# Machine-learning estimates for real and hypothetical materials (not calculations)

1. rhombohedral RbLaOS in R-3m, rhombohedral: ML-r2SCAN shifted to the HSE06 gap + spin-orbit coupling predicted onset above band gap 0.21 eV
2. rhombohedral NaLaTeS in R-3m, rhombohedral: ML-r2SCAN+rVV10 shifted to the HSE06 gap predicted onset above band gap 0.44 eV